XeIF₇(110) [I4/m]/ScNiSb(110) [F4̄3m] | ML-r2SCAN+rVV10 | minimum distance across the interface d_min 1.9 Å
Fm-3m PrN(100) on R-3 Ba2BiSbO6(11-20), fit 3 | ML-r2SCAN+rVV10 | minimum distance across the interface d_min 2.2 Å
P63/mmc MoTe2(0001) on P63/mmc Ti2AlN(0001), fit 2 | ML-r2SCAN+rVV10 | minimum distance across the interface d_min 2.7 Å
GeF₂(101) [P2₁2₁2₁]/Rb₂TeCl₆(111) [Fm3̄m], coincidence cell 3 | ML-r2SCAN+rVV10 | minimum distance across the interface d_min 2.9 Å
Sr₂Si(100) [Pnma]/AgAlTe₂(101) [I4̄2d] | ML-r2SCAN+rVV10 | minimum distance across the interface d_min 2.4 Å
R-3m Ba3P2O8(0001) on Pnma Ca2Ge(001) | ML-r2SCAN+rVV10 | minimum distance across the interface d_min 2.4 Å
MnAs(101̄0) [P6₃/mmc]/Si(100) [Fd3̄m] | ML-r2SCAN+rVV10 | minimum distance across the interface d_min 2.3 Å
LaSe(100) [Fm3̄m]/NiAs(101̄0) [P6₃/mmc] | ML-r2SCAN+rVV10 | minimum distance across the interface d_min 2.9 Å
I-42d CuAlS2(101) on P42/mnm MgH2(101), fit 2 | ML-r2SCAN+rVV10 | minimum distance across the interface d_min 1.6 Å
ZnIn₂Te₄(100) [I4̄]/CdO(100) [Fm3̄m] | ML-r2SCAN+rVV10 | minimum distance across the interface d_min 3.1 Å
ScSe(100) [Fm3̄m]/MgF₂(100) [P4₂/mnm] | ML-r2SCAN+rVV10 | minimum distance across the interface d_min 2.1 Å
Cc Cu2GeS3(010) on Cmcm ZrTe5(010) | ML-r2SCAN+rVV10 | minimum distance across the interface d_min 2.8 Å